Estimates from a network trained on simulations for materials that may not exist (not first-principles results)

1. Mo$_3$Te in Pm$\bar{3}$n, Mo/Te site exchange, charge: 0: ML-r2SCAN meta-GGA total energy change on exchanging the positions of two nearby atoms 2.20 eV
2. V$_5$Ge$_3$ in I4/mcm, Ge/V site exchange, charge: 0: ML-r2SCAN meta-GGA total energy change on exchanging the positions of two nearby atoms 2.89 eV
3. PdScZnAl in F$\bar{4}$3m, Al/Zn site exchange, charge: 0: ML-r2SCAN meta-GGA total energy change on exchanging the positions of two nearby atoms 0.18 eV
4. Ni2NbIn in Fm-3m, Ni and Nb on each other's sites, charge: 0: ML-r2SCAN meta-GGA total energy change on exchanging the positions of two nearby atoms 1.33 eV
5. SrLa$_2$Ni in R3m, Ni/Sr site exchange, charge: 0: ML-r2SCAN meta-GGA total energy change on exchanging the positions of two nearby atoms 2.69 eV
6. Mn$_2$TiGa in Fm$\bar{3}$m, Ga/Ti site exchange, charge: 0: ML-r2SCAN meta-GGA total energy change on exchanging the positions of two nearby atoms 0.37 eV
7. Mg$_2$FeTi$_3$N$_6$ in C2/m, Fe/Ti site exchange, charge: 0: ML-r2SCAN meta-GGA total energy change on exchanging the positions of two nearby atoms 0.41 eV
8. ScZrN$_2$ in P4/nmm, Sc/Zr site exchange, charge: 0: ML-r2SCAN meta-GGA total energy change on exchanging the positions of two nearby atoms -0.31 eV
9. Mg$_5$ZrBe$_4$Te$_7$S$_4$ in C2/m, Be/Te site exchange, charge: 0: ML-r2SCAN meta-GGA total energy change on exchanging the positions of two nearby atoms 4.60 eV
10. Ru$_2$GaAl in Fm$\bar{3}$m, Ru/Al site exchange, charge: 0: ML-r2SCAN meta-GGA total energy change on exchanging the positions of two nearby atoms 1.53 eV
11. LaSbO$_4$ in P2$_1$/c, Sb/La site exchange, charge: 0: ML-r2SCAN meta-GGA total energy change on exchanging the positions of two nearby atoms 2.98 eV
12. ZnTiNb$_2$O$_8$ in P2, Zn/Nb site exchange, charge: 0: ML-r2SCAN meta-GGA total energy change on exchanging the positions of two nearby atoms 0.86 eV
13. Sr2Mg2As3 in C2/m, As and Sr on each other's sites, charge: 0: ML-r2SCAN+rVV10 total energy change on exchanging the positions of two nearby atoms 4.96 eV
14. SrIr5 in P6/mmm, Ir and Sr on each other's sites, charge: 0: ML-r2SCAN meta-GGA total energy change on exchanging the positions of two nearby atoms 4.67 eV
15. Fe$_3$Mo in Fm$\bar{3}$m, Mo/Fe site exchange, charge: 0: ML-r2SCAN meta-GGA total energy change on exchanging the positions of two nearby atoms 0.01 eV
16. RhSi$_2$P$_3$ in Imm2, Rh/Si site exchange, charge: 0: ML-r2SCAN meta-GGA total energy change on exchanging the positions of two nearby atoms 2.43 eV